{"compound": "InNiIr4V2", "space_group": "P4/mmm", "method": "ML-r2SCAN meta-GGA", "daylight through a 10 nm film [%]": 11.2}
{"compound": "SmCuZnAs2", "space_group": "P3m1", "method": "ML-r2SCAN shifted to the HSE06 gap", "refractive index at long wavelengths": 4.04}
{"compound": "Ba5Ga2Ge", "space_group": "I4/mcm", "method": "ML-r2SCAN meta-GGA", "formation energy with spin-orbit coupling [eV/atom]": -0.47}
{"compound": "Ca2Y4Ag5Ge", "space_group": "P-4", "method": "ML-r2SCAN meta-GGA", "reflectance (450 nm) [%]": 44.4}
{"compound": "ZrCuPt", "space_group": "Fd-3m", "method": "ML-r2SCAN meta-GGA", "plasmonic quality −ε1/ε2 at 633 nm": 0.01}
{"compound": "LiCaP", "space_group": "P63/mmc", "system": "evaluated at temperature T = 300 K", "method": "ML-r2SCAN+rVV10", "lattice thermal conductivity [W/(m K)]": 5.0}
{"compound": "Ti4Sb7Se17", "space_group": "P-1", "method": "ML-r2SCAN meta-GGA", "reflectance (633 nm) [%]": 40.6}
{"compound": "Ca2PbSe4", "space_group": "P-1", "method": "ML-r2SCAN+rVV10", "distance to the next valence band [eV]": 0.096}
{"compound": "Sr2ScS3", "space_group": "P-3m1", "method": "ML-r2SCAN meta-GGA", "elastic constant (C33) [GPa]": 118}
{"compound": "interface of In0.25Al0.75As0.875Sb0.125 with InAsP (P fraction 0.9375) (substrate: InP(001))", "method": "ML-HSE06+SOC", "predicted first layer's gap [eV]": 1.66}
{"compound": "CuGeS2", "space_group": "Pmna", "method": "ML-r2SCAN meta-GGA", "interband ε2 (1.5 eV)": 3.22}
{"compound": "ScRuInGa", "space_group": "R3m", "method": "ML-r2SCAN meta-GGA", "rms Fermi velocity [×10⁵ m/s]": 5.12}
{"compound": "Sr3Mg8In3", "space_group": "C2/m", "method": "ML-r2SCAN meta-GGA", "highest plasma frequency [eV]": 3.87}
{"compound": "V2Re3Mo", "space_group": "P4/m", "method": "ML-r2SCAN meta-GGA", "bulk over shear modulus": 2.18}
{"compound": "Ta6Co16B7", "space_group": "Fm-3m", "method": "ML-r2SCAN meta-GGA", "states at Fermi level [per eV per atom]": 0.532}
{"compound": "Rb2NaTl6BiF14", "space_group": "Cmc21", "method": "ML-r2SCAN shifted to the HSE06 gap", "onset of direct absorption at 1 per μm [eV]": 4.46}
{"compound": "Cs8Au2Se3S2O6", "space_group": "Pmmm", "system": "evaluated at temperature T = 300 K", "method": "ML-r2SCAN+rVV10", "median lifetime (heat carriers) [ps]": 6.1}
{"compound": "BiMnO(GaO4)", "space_group": "P1", "method": "ML-r2SCAN+U", "highest phonon frequency [cm-1]": 773}
{"compound": "BaMg2ZnIn", "space_group": "I4mm", "method": "ML-r2SCAN meta-GGA", "longitudinal sound speed [km/s]": 3.71}
{"compound": "Mg3In3Ag8", "space_group": "Immm", "method": "ML-r2SCAN meta-GGA", "interband ε2 (0.5 eV)": 119}
{"compound": "Hf6Zn2Sb", "space_group": "Immm", "method": "ML-r2SCAN meta-GGA", "plasmonic quality −ε1/ε2 at 633 nm": 0.04}
{"compound": "Fe2RhCu3", "space_group": "Cmmm", "method": "ML-r2SCAN meta-GGA", "mean sound speed [km/s]": 2.95}
{"compound": "Ni3MnO7", "space_group": "P-1", "method": "ML-r2SCAN meta-GGA", "lead of parallel spins over the best other order [meV per magnetic atom]": -8}
{"compound": "LaAu2Ge", "space_group": "P63/mmc", "method": "ML-r2SCAN meta-GGA", "interband ε2 (1 eV)": 26.9}